Machine-learning estimates, not calculations

| Compound | Method | Remark | Work of separation [J/m²] |
|---|---|---|---|
| InTe(110) on a PdHg(110) substrate | estimated r2SCAN+rVV10 | - | 1.37 |
| Cr(100) on a LaInO3(110) substrate | estimated r2SCAN+rVV10 | this method failed a lab check: work of separation | 1.96 |